Estimated by a model fitted to DFT

rutile-type IrO2(100) on a rutile-type RuO2(110) substrate by ML-estimated r²SCAN+rVV10 => ideal work of separation 1.3 J/m2
trigonal La2O2S(01-11) on a trigonal BaMg2Bi2(10-11) substrate by ML-estimated r²SCAN+rVV10 => ideal work of separation 0.68 J/m2
cubic Ir(100) on a cubic ZrC(100) substrate by ML-estimated r²SCAN+rVV10 => ideal work of separation 3.85 J/m2
cubic LaCd(111) on a rhombohedral Bi2GeTe4(0001) substrate by ML-estimated r²SCAN+rVV10 (remark: this method failed a lab check: work of separation) => ideal work of separation 2.13 J/m2
orthorhombic NbB(010) on a cubic CdTe(110) substrate by ML-estimated r²SCAN+rVV10 (remark: this method failed a lab check: work of separation) => ideal work of separation 2.14 J/m2
tetragonal BaNb4O6(001) on a hexagonal AuSn(10-10) substrate by ML-estimated r²SCAN+rVV10 => ideal work of separation 0.91 J/m2
hexagonal Dy(0001) on a trigonal PtSe2(0001) substrate by ML-estimated r²SCAN+rVV10 => ideal work of separation 2.51 J/m2
orthorhombic Si2N2O(100) on an orthorhombic GdScO3(110) substrate by ML-estimated r²SCAN+rVV10 => ideal work of separation 2.9 J/m2
rhombohedral KDyS2(10-14) on an orthorhombic SiSe2(010) substrate by ML-estimated r²SCAN+rVV10 => ideal work of separation 0.27 J/m2
hexagonal Ti2AlC(0001) on a M-GdNbO4(110) substrate by ML-estimated r²SCAN+rVV10 (remark: this method failed a lab check: work of separation) => ideal work of separation 2.29 J/m2
orthorhombic Zn2SnO4(010) [spinel (110)] on a half-Heusler ZrCoBi(110) substrate by ML-estimated r²SCAN+rVV10 => ideal work of separation 3.17 J/m2
Nb(110) bonded to polar orthorhombic hafnia-structured ZrO2(110) by ML-estimated r²SCAN+rVV10 (remark: this method failed a lab check: a work of adhesion's change between two substrates) => ideal work of separation 2.14 J/m2